ML estimates:

[ML-r²SCAN with HSE06 band edges] B₄C (Cm), interstitial H, in the growth limit that most favours this defect (remark: further charges may be stable): formation energy ΔEf with the Fermi level at the center of the bandgap = 2.35 eV
[ML-r²SCAN+rVV10] Ag₂Sc (P-3m1): shear modulus of elasticity = 33.8 GPa
[ML-r2SCAN] Ge₈Ir₂Ni₇Te₈ (C2/m): ΔEf = -0.22 eV/atom
[ML-r²SCAN+rVV10] SrPdIn6 (P4/mmm), (110) surface: surface formation energy = 0.82 J/m^2
[ML-r2SCAN] Na₂Ni₇O₁₄ (P-1): electron effective mass m* = 3.4 m_0
[ML-r²SCAN with HSE06 band edges] c-BN(110)–ScPt₃ interface (remark: this method failed a lab check): electron Schottky barrier = 2.96 eV
[ML-r2SCAN] Al₃LiS₁₈Y₈Zn (Pmm2): r2SCAN electronic dielectric constant = 5.52
[ML-r²SCAN+rVV10] glassy B₀.₄₃Ca₀.₂₉Si₀.₂₈O₀.₉₂₇N₀.₃₇₉ (remark: a learned potential made the glass): ρ = 2.54 g/cm^3
[ML-r2SCAN] Ag₃IrSr₆ (P2₁/c): ΔEf = -0.21 eV/atom
[ML-r2SCAN] O₅RaSTe (Ibam): static dielectric constant κ = 11.5
[ML-r²SCAN with hybrid band edges] amorphous Ti₀.₈Sm₀.₂O₁.₉/gallium nitride interface (remark: a learned potential made the glass; this method failed a lab check; 4f levels left out): electron barrier height = 0.76 eV
[ML-r²SCAN+rVV10] InGaO₃(11-20) (P6₃/mmc) on top of titanium dioxide (100) (P4₂/mnm) (remark: this method failed a lab check): work of separation = 1.00 J/m^2